Within ML-r²SCAN with HSE06 band edges, a magnesium-site vacancy in Ac2At2Mg3O14Rh6 (Pc) (under the most favorable growth conditions for the defect) (remark: further charges may be stable) is found to have a formation energy (E_F = E_g/2) of 0.94 eV.

a (0001)-oriented CdMg6O7 surface (R-3m) (from the bulk band edges) was studied in ML-r2SCAN meta-GGA, where its ionization energy equals 4.54 eV.

CoPd2Pt5 (I4/mmm) was studied in ML-r2SCAN meta-GGA, where its plasma frequency equals 5.42 eV.

HgLi2Se2 (P21/c) was studied in ML-r²SCAN+rVV10, where its compression modulus equals 30.4 GPa.

Hf0.6Ba0.4O1.6 in contact with GaN was studied in ML-r²SCAN with hybrid band edges (remark: a learned potential made the glass; this method failed a lab check), where its conduction band offset (Hf0.6Ba0.4O1.6 minus GaN) equals 1.87 eV.

Within ML-G0W0 with spin-orbit coupling, AlSbSe4 (I222) is found to have a predicted E_g of 2.32 eV.

Within ML-r2SCAN meta-GGA, the interface between Mg3Ta and HfSiO4 (remark: a learned potential made the glass) is found to have a work of adhesion W_ad for rigid separation of 1.37 J m⁻².

Within ML-r²SCAN with HSE06's shift, non-crystalline SiO2–Al2O3–HfO2 (60.3 mol% SiO2, 28.2 mol% Al2O3, 11.5 mol% HfO2) (remark: a learned potential made the glass; this method failed a lab check) is found to have a predicted E_Tauc of 6.27 eV.

Within ML-r2SCAN meta-GGA, In2Pt (C2/m) is found to have a predicted E_g of 0.00 eV.

C14H14O2S2 (C2/c) was studied in ML-r²SCAN+rVV10, where its shear modulus G equals 5.5 GPa.

La3ZrV6In10Ru2 (I4mm) was studied in ML-r2SCAN meta-GGA, where its formation energy per atom equals -0.33 eV/atom.

A dilute Ru solute in aluminum (P63/mmc) was studied in ML-r2SCAN meta-GGA, where its ΔH_sol (elemental solute reference) equals -1.83 eV.

A substitutional magnesium impurity at the arsenic site in As4Ca3Ge2 (P21/c) was studied in ML-r²SCAN with HSE06 band edges (remark: further charges may be stable), where its charge-state transition level (0/-) referenced to the VBM equals 0.67 eV.

Within ML-r²SCAN+rVV10, a (0 1 -1)-oriented C9H21P surface (P-1) is found to have a surface energy σ of 0.09 J m⁻².

Within ML-r2SCAN meta-GGA, Ag3Ir3Sb4 (I-43d) (remark: without LO-TO splitting) is found to have a highest Γ-point phonon frequency of 207 cm⁻¹.

Within ML-r²SCAN+U, MgNaO6WY (P21) is found to have an effective mass (holes) of 6.9 m0.

O8SnZr3 (P-1) was studied in ML-r2SCAN meta-GGA, where its electronic part of the relative permittivity at the r²SCAN level equals 4.70.

In0.5Ga0.5P/AlAs0.875Sb0.125 on GaAs(001) was studied in ML-HSE06 + spin-orbit coupling (remark: this method failed a lab check), where its VBO (In0.5Ga0.5P − AlAs0.875Sb0.125) equals -0.22 eV.

Within ML-r2SCAN meta-GGA, In dissolved in Cu at 900 K is found to have a grain boundary segregation free energy of -0.54 eV.

N3Ti2W2 (P-3m1) was studied in ML-r2SCAN meta-GGA, where its predicted E_g equals 0.00 eV.

non-crystalline Ge38Te38Se24 was studied in ML-r²SCAN with HSE06's shift (remark: a learned potential made the glass; this method failed a lab check), where its predicted E_Tauc equals 0.66 eV.

Within ML-HSE06 hybrid DFT, AcKSeTe (R3m) is found to have a predicted E_g of 2.69 eV.

monolayer HfS2 in contact with As(01-12) was studied in ML-r²SCAN+rVV10, where its work of adhesion W_adh for rigid separation equals 0.34 J m⁻².

Within ML-r²SCAN+rVV10 with HSE06 band edges, a film of Mo(110) on orthorhombic perovskite-structured NaTaO3(001) is found to have an n-type SBH of 0.14 eV.

Within ML-r²SCAN+rVV10, Ba6Bi2NSb (P21/c) is found to have an electron effective mass of 0.29 m0.

Within ML-r2SCAN meta-GGA, O17Si5SrYb4 (P3) (temp. 300 K) is found to have a lattice thermal conductivity without isotope scattering of 2.40 W/mK.

A substitutional nitrogen impurity at the oxygen site in At2Ba2Bi5Dy2O14Sb (P-1) was studied in ML-r²SCAN with HSE06 band edges (remark: further charges may be stable; 4f levels left out), where its charge-state transition level (+/0) referenced to the VBM equals 0.16 eV.

Within ML-r2SCAN meta-GGA, HfMo on amorphous HfSiO4 (remark: a learned potential made the glass; this method failed a lab check) is found to have an eWF of 3.97 eV.

Within ML-r²SCAN+rVV10, monolayer WS2 in contact with ZrSiS is found to have a work of adhesion W_adh for rigid separation of 0.30 J m⁻².

RbAgPdF5 (Imma) was studied in ML-r2SCAN meta-GGA, where its predicted E_g equals 0.23 eV.

Te dissolved in Cu at 850 K was studied in ML-r2SCAN meta-GGA, where its grain boundary segregation free energy equals -0.92 eV.

Within ML-r²SCAN with hybrid band edges, Al2Sr2O5 in contact with monolayer MoTe2 (remark: a learned potential made the glass; this method failed a lab check) is found to have a conduction band offset (Al2Sr2O5 minus MoTe2) of 2.79 eV.